Machine-learning estimates, not calculations

| crystal | method | remark | work of separation [J/m²] |
|---|---|---|---|
| Pm-3m LuMg(100) on P4/nmm ZrSiSe(001) | ML-predicted r2SCAN+rVV10 | - | 2.17 |
| YRh2(111) deposited on Pt3Te4(0001) | ML-predicted r2SCAN+rVV10 | - | 2.03 |
| P63/mmc GaS(0001) on Pnnm RuSb2(010) | ML-predicted r2SCAN+rVV10 | - | 0.27 |
| TiTe2(0001) deposited on Zr5Ge3(10-10) | ML-predicted r2SCAN+rVV10 | - | 1.97 |
| TiSi2(001) [Fddd] deposited on cubic CdS(111)A | ML-predicted r2SCAN+rVV10 | this method failed a lab check: work of separation | 1.33 |
| Yb(100) deposited on YbIn(100) | ML-predicted r2SCAN+rVV10 | - | 2.41 |
| Nb2C(01−11) with a Ni(001) overlayer | ML-predicted r2SCAN+rVV10 | this method has passed no lab check, and failed one on pairs that react | 4.24 |
| RuB2(110) with an Al(111) overlayer | ML-predicted r2SCAN+rVV10 | this method has passed no lab check, and failed one on pairs that react | 2.83 |